Learned estimates of DFT results for materials that may not exist (not first-principles results)

[ML-r2SCAN] Sc2Cu3ZnBe4 (P-4m2): reflectance (dip in reflectance) = 38 %
[ML-r2SCAN] PtSrN (P42/mmc): reflectance (dip in reflectance) = 24 %
[ML-r2SCAN] V3Ag4 (P-1): reflectance (dip in reflectance) = 56 %
[ML-r2SCAN] Rh2Pd2La3Si4 (Immm): reflectance (dip in reflectance) = 39 %
[ML-r2SCAN] SrGaB2O6 (Pmm2): reflectance (dip in reflectance) = 3 %
[ML-r2SCAN+rVV10] SnGaBa3As2 (Pmmm): reflectance (dip in reflectance) = 32 %
[ML-r2SCAN] Ca2AlSb2 (P4/mbm): reflectance (dip in reflectance) = 39 %
[ML-r2SCAN] CaRu2Zn2Si (P4/mmm): reflectance (dip in reflectance) = 39 %
[ML-r2SCAN] Zn11NiZr (C2/m): reflectance (dip in reflectance) = 52 %
[ML-r2SCAN] Cr3Cu2AgRh6 (Pmmn): reflectance (dip in reflectance) = 63 %
[ML-r2SCAN] SnZn2Sr (R-3m): reflectance (dip in reflectance) = 50 %
[ML-r2SCAN] TiNi3Ir2Pd4 (P4/mmm): reflectance (dip in reflectance) = 64 %
[ML-r2SCAN] RhCu3Fe4Zn4La3 (F-43m): reflectance (dip in reflectance) = 51 %
[ML-r2SCAN] PtCo2Mn (P-6m2): reflectance (dip in reflectance) = 57 %
[ML-r2SCAN] K6P4Pd3Ru3 (R-3m): reflectance (dip in reflectance) = 33 %
[ML-r2SCAN] Sr3IrGa3 (C2/m): reflectance (dip in reflectance) = 44 %
[ML-r2SCAN] CuNiIrMn (F-43m): reflectance (dip in reflectance) = 56 %
[ML-r2SCAN] In2Ge (P-3m1): reflectance (dip in reflectance) = 71 %
[ML-r2SCAN+U] Sc2Cr2O7 (Fd-3m): reflectance (dip in reflectance) = 13 %
[ML-r2SCAN] Y3AuGa2 (P4/mmm): reflectance (dip in reflectance) = 53 %
[ML-r2SCAN] AlAg6 (C2/m): reflectance (dip in reflectance) = 52 %
[ML-r2SCAN] Au2Ca5Sb (I4/mcm): reflectance (dip in reflectance) = 36 %
[ML-r2SCAN+rVV10] InSnSiSb (P4/nmm): reflectance (dip in reflectance) = 55 %
[ML-r2SCAN] RhIrSn3InAlZr13 (P63/mcm): reflectance (dip in reflectance) = 47 %